Rough figures, taken from calculations and perturbed at random

* 4H-SiC, Al_Si-Cl_C pair: approximate HSE06 ε(+1/0) − E_V 2.38 eV
* monoclinic HfO2 (P21/c), N atom occupying an O site paired with Sr in place of one Hf atom: approximate HSE06 (remark: N_O–Sr_Hf(0) has rearranged away from the named sites; the host may rearrange around N_O–Sr_Hf(0)) transition level above valence band (+2/0) 2.27 eV
* wurtzite BeO, empty O lattice site immediately neighbouring one F atom in place of a host O atom: approximate HSE06 transition level above valence band (0/-1) 7.57 eV
* beta-Ga2O3, nearest-neighbour pair of Be on the Ga sublattice and Be substituting for Ga: approximate HSE06 transition level above valence band (0/-1) 1.14 eV
* cubic Y2O3 (Ia-3), interstitial H next to interstitial H: approximate HSE06 +2/0 level relative to the VBM 2.2 eV
* wurtzite AlN, B in place of one Al atom next to Zr on the Al site: approximate HSE06 0/-1 ionization level above the VBM 4.55 eV
* Ge-I, substitutional N on the Ge sublattice next to an extra, interstitial O atom: approximate HSE06 E(0/-1) − E_VBM 0.45 eV
* α-quartz SiO2, single Mg atom replacing Si adjacent to Al occupying one Si site: approximate HSE06 (remark: the host may rearrange around Al_Si–Mg_Si(+1); the host may rearrange around Al_Si–Mg_Si(0)) transition level above valence band (+1/0) 1.3 eV
* zinc-blende CdTe (F-43m), Ag_Cd-P_Te complex: approximate HSE06 (remark: the host may rearrange around Ag_Cd–P_Te(0)) thermodynamic +2/0 level above the valence band 0.65 eV
* α-Al2O3, C on Al's site next to Ca on Al's site: approximate HSE06 +1/0 ionization level above the VBM 0.96 eV
* tungstenite (WS2) (P63/mmc), Cl on S's site next to a vacancy of S: approximate HSE06 transition level above valence band (0/-1) 1.65 eV
* diamond cubic Si (Fd-3m), nearest-neighbour configuration of a single Te atom replacing Si and a single Sn atom replacing Si: approximate HSE06 +1/0 charge-state transition energy above the VBM 1.64 eV